ML estimates for materials that may not exist (not first-principles results).

iodine in platinum at 800 K by ML-DFT (r2SCAN) → Gibbs energy of GB segregation -0.98 eV
fluorine in iridium at 900 K by ML-DFT (r2SCAN) → Gibbs energy of GB segregation -1.46 eV
N in Cu at 650 K by ML-DFT (r2SCAN) → Gibbs energy of GB segregation -0.60 eV
aluminum in tantalum at 800 K by ML-DFT (r2SCAN) → Gibbs energy of GB segregation -0.62 eV
molybdenum in aluminum at 400 K by ML-DFT (r2SCAN) → Gibbs energy of GB segregation -0.36 eV
Zr in Ni at 400 K by ML-DFT (r2SCAN) → Gibbs energy of GB segregation -1.16 eV
nitrogen in palladium at 800 K by ML-DFT (r2SCAN) → Gibbs energy of GB segregation -0.32 eV
Ta in Rh at 650 K by ML-DFT (r2SCAN) → Gibbs energy of GB segregation -0.18 eV
magnesium in tungsten at 600 K by ML-DFT (r2SCAN) → Gibbs energy of GB segregation -0.77 eV
rhodium in aluminum at 650 K by ML-DFT (r2SCAN) → Gibbs energy of GB segregation -0.51 eV
Sc in hcp Co at 400 K by ML-DFT (r2SCAN) → Gibbs energy of GB segregation -0.76 eV
calcium in copper at 500 K by ML-DFT (r2SCAN) → Gibbs energy of GB segregation -1.39 eV
cobalt in titanium at 550 K by ML-DFT (r2SCAN) → Gibbs energy of GB segregation -0.66 eV
Mn in W at 750 K by ML-DFT (r2SCAN) → Gibbs energy of GB segregation -0.63 eV
Zn in Al at 650 K by ML-DFT (r2SCAN) → Gibbs energy of GB segregation -0.16 eV
cadmium in platinum at 800 K by ML-DFT (r2SCAN) → Gibbs energy of GB segregation -0.19 eV
nitrogen in aluminum at 450 K by ML-DFT (r2SCAN) → Gibbs energy of GB segregation -0.39 eV
selenium in aluminum at 750 K by ML-DFT (r2SCAN) → Gibbs energy of GB segregation -0.88 eV
indium in platinum at 650 K by ML-DFT (r2SCAN) → Gibbs energy of GB segregation -0.17 eV
oxygen in titanium at 900 K by ML-DFT (r2SCAN) → Gibbs energy of GB segregation -0.07 eV
nitrogen in titanium at 700 K by ML-DFT (r2SCAN) → Gibbs energy of GB segregation -0.05 eV
La in Mo at 550 K by ML-DFT (r2SCAN) → Gibbs energy of GB segregation -2.16 eV
Ti in Ru at 600 K by ML-DFT (r2SCAN) → Gibbs energy of GB segregation -0.28 eV
nitrogen in copper at 450 K by ML-DFT (r2SCAN) → Gibbs energy of GB segregation -0.66 eV
Br in Mo at 700 K by ML-DFT (r2SCAN) → Gibbs energy of GB segregation -1.73 eV
calcium in copper at 650 K by ML-DFT (r2SCAN) → Gibbs energy of GB segregation -1.36 eV
V-doped hcp-Co at 900 K by ML-DFT (r2SCAN) → Gibbs energy of GB segregation -0.15 eV
Te in Cu at 550 K by ML-DFT (r2SCAN) → Gibbs energy of GB segregation -0.95 eV
Ru in Ti at 550 K by ML-DFT (r2SCAN) → Gibbs energy of GB segregation -0.54 eV
osmium in molybdenum at 600 K by ML-DFT (r2SCAN) → Gibbs energy of GB segregation -0.90 eV
Na in Mo at 600 K by ML-DFT (r2SCAN) → Gibbs energy of GB segregation -1.15 eV
iodine in ruthenium at 900 K by ML-DFT (r2SCAN) → Gibbs energy of GB segregation -1.40 eV